Machine-learning estimates for possibly hypothetical materials:

We ran ML-r²SCAN+rVV10 on InCu5S2 (space group I4/mmm, tetragonal) and found that its ε2 at 0.5 eV excluding the intraband (Drude) term is 20.8.